Surrogate-model predictions

MgO, vacancy-assisted diffusion of substitutional P on O sites, q = +1 / ML-predicted DFT (r2SCAN) / migration barrier: 3.11 eV
quartz (SiO$_{2}$) in P3$_{2}$21, #154, pair made of Na in an interstitial position and Se replacing O / ML-hybrid DFT (HSE06) (remark: shallow levels aren't counted) / transition level ε(+/-) measured from the VBM: 6.19 eV
α-Al2O3 in R-3c, Sn on Al's site next to interstitial Al / estimated hybrid DFT (HSE06) / binding energy of the complex (positive means attraction) for neutral pair from neutral constituents: 4.31 eV
bixbyite Sc$_{2}$O$_{3}$ in Ia$\bar{3}$, #206, vacancy-assisted diffusion of substitutional C on Sc sites, q = -2 / surrogate DFT (r2SCAN) / migration barrier: 2.51 eV